| Compound | Method | Remark | Interface separation energy [J/m²] |
|---|---|---|---|
| SrNb6O16(010) (Amm2) with a Sn(101) (I41/amd) overlayer | ML-r²SCAN+rVV10 | this method failed a lab check | 0.72 |